# Predictions of a model fitted to DFT for possibly hypothetical materials

ML-DFT-r2SCAN gives GeORbSe$_{2}$Tl (space group C2/m, monoclinic) an ε$_{∞}$ of 4.8.
ML-RPBE gives Sc$_{3}$Se$_{4}$Zr(110) surface (space group Pm$\bar{3}$m, cubic) an adsorption energy of CO calculated with the RPBE functional of -1.1 eV.